Calculated results with some random noise added

HfO2 [Pca21], Ti migration by the interstitial mechanism, polar orthorhombic, charge +4; approximate HSE06 hybrid DFT; migration barrier height along [0 0 1]: 2.9 eV